# Values estimated by a neural network for real and hypothetical materials (not calculations)

When the In0.0625Al0.9375As0.4375Sb0.5625/GaAs heterojunction, coherently strained to (001)-oriented In0.125Ga0.875As is calculated with ML-HSE06 + SOC (remark: this method failed a lab check), the conduction-band edge of GaAs above that of In0.0625Al0.9375As0.4375Sb0.5625 is -0.2 eV.
When Al(001) on ZrSiO4(100) (zircon structure) is calculated with ML-r2SCAN+rVV10 (remark: this method failed a lab check), the work of interfacial separation per unit area is 0.8 J m-2.
We ran ML-HSE06 with spin-orbit coupling where it matters, over all directions on ZnGeSb2 (I-42d) (carriers: electrons) and found that its m_e* is 0.08 m₀.
When a C-on-O substitution in Ta2GaFe5O13 (P-1) is calculated with ML-r2SCAN with HSE06 band edges (remark: further charges may be stable), the donor level (+/0) above E_v is 0.8 eV.
We ran ML-r2SCAN+rVV10 with HSE06 band edges on monolayer MoSi2N4 on Ru(0001) (remark: this method failed a lab check) and found that its Φ_Bn is 0.3 eV.
When amorphous Sb41As35Se24 is calculated with ML-r2SCAN+rVV10 (remark: a learned potential made the glass), the ΔE_form is 0.0 eV/atom.
When a N-on-O substitution in ZrO2 (Pbca) (defect formation energy minimized over growth conditions) is calculated with ML-r2SCAN with HSE06 band edges (remark: further charges may be stable), the defect formation enthalpy with the Fermi energy at midgap is 1.6 eV.
We ran ML-r2SCAN on Ca3La3Ga6Ir4 (P2_1/c) and found that its Drude plasma frequency is 2.2 eV.